Estimated by a model fitted to DFT

Task: estimate the ML-r2SCAN+rVV10 result for Ta2Si(101) (I4/mcm)/V8N(110) (P4_2/mnm).
Answer: work of separation (WoS) 4.74 J/m2

Task: estimate the ML-r2SCAN+rVV10 result for the AlN(11−20) (wurtzite structure)–Ir(111) interface (remark: this method failed its lab check).
Answer: interfacial cleavage energy 2.4 J/m2

Task: estimate the ML-r2SCAN+rVV10 result for Ir2P(111) (Fm-3m)/GeSb2Te4(0001) (R-3m) (remark: this method failed a lab check: work of separation).
Answer: work of separation (WoS) 1.21 J/m2

Task: estimate the ML-r2SCAN+rVV10 result for Pt(111) (Fm-3m)/Ag2F(10-10) (P-3m1).
Answer: work of separation (WoS) 2 J/m2

Task: estimate the ML-r2SCAN+rVV10 result for Zr(10-11) (P6_3/mmc)/TiGa3(101) (I4/mmm).
Answer: work of separation (WoS) 3.41 J/m2

Q: What does ML-r2SCAN+rVV10 give for ZrB2(10-11) (P6/mmm)/WP2(010) (Cmc2_1)?
A: The work of separation (WoS) is 2.11 J/m2.

Task: estimate the ML-r2SCAN+rVV10 result for OsP2(010) (Pnnm)/InF3(10-14) (R-3c).
Answer: work of separation (WoS) 1.36 J/m2

Task: estimate the ML-r2SCAN+rVV10 result for CaTi2O4(001) (Cmcm)/LaPb3(110) (Pm-3m).
Answer: work of separation (WoS) 1.27 J/m2

Task: estimate the ML-r2SCAN+rVV10 result for TiSi2(001) (Cmcm)/Ta4N5(001) (I4/m).
Answer: work of separation (WoS) 2.05 J/m2

Task: estimate the ML-r2SCAN+rVV10 result for NbRu(101) (P4/mmm)/RbIO3(11-20) (R3m) (remark: this method failed a lab check: work of separation).
Answer: work of separation (WoS) 3.47 J/m2

Task: estimate the ML-r2SCAN+rVV10 result for the HfN(001) (rock salt structure)–Al(001) interface (remark: this method has passed no lab check, and failed one on pairs that react).
Answer: interfacial cleavage energy 2.13 J/m2

Q: What does ML-r2SCAN+rVV10 give for NiS(11-20) (R3m)/Pa(101) (I4/mmm)?
A: The work of separation (WoS) is 4.16 J/m2.

Task: estimate the ML-r2SCAN+rVV10 result for Nb4O5(100) (P4_2/nmc)/VRh3(111) (Pm-3m).
Answer: work of separation (WoS) 3.77 J/m2

Q: What does ML-r2SCAN+rVV10 give for TaSi2(10-11) (P6_422)/Ta2B(101) (I4/mcm)?
A: The work of separation (WoS) is 4.57 J/m2.

Task: estimate the ML-r2SCAN+rVV10 result for P63/mmc Co(0001) on Fm-3m Rh(100).
Answer: work of separation (WoS) 4.7 J/m2

Task: estimate the ML-r2SCAN+rVV10 result for NbRu(101) (P4/mmm)/AgBr(100) (Fm-3m) (remark: this method failed a lab check: work of separation).
Answer: work of separation (WoS) 1.75 J/m2

Task: estimate the ML-r2SCAN+rVV10 result for Nb5Te4(100) (I4/m)/Ti3Se4(10-10) (P6_3/m).
Answer: work of separation (WoS) 1.22 J/m2

Task: estimate the ML-r2SCAN+rVV10 result for PtSe2(0001) (P-3m1)/MgPd(110) (Pm-3m).
Answer: work of separation (WoS) 1.26 J/m2

Task: estimate the ML-r2SCAN+rVV10 result for Fm-3m Au(111) on R-3c LaCuO3(10-14).
Answer: work of separation (WoS) 1.29 J/m2

Task: estimate the ML-r2SCAN+rVV10 result for TiSi2(021) (Cmcm)/VRh3(110) (Pm-3m).
Answer: work of separation (WoS) 4.97 J/m2

Q: What does ML-r2SCAN+rVV10 give for Im-3m K(111) on I4/mmm TaNi2(110)?
A: The work of separation (WoS) is 1.13 J/m2.

Task: estimate the ML-r2SCAN+rVV10 result for ZnO(11-20) (P6_3mc)/BaSb2O6(10-12) (P-31m).
Answer: work of separation (WoS) 1.34 J/m2

Task: estimate the ML-r2SCAN+rVV10 result for HfRu(100) (Pm-3m)/PbS(100) (Fm-3m) (remark: this method failed a lab check: work of separation).
Answer: work of separation (WoS) 2.63 J/m2

Q: What does ML-r2SCAN+rVV10 give for Nb3Si2(100) (P4/mbm)/YIr2(100) (Fd-3m)?
A: The work of separation (WoS) is 4.33 J/m2.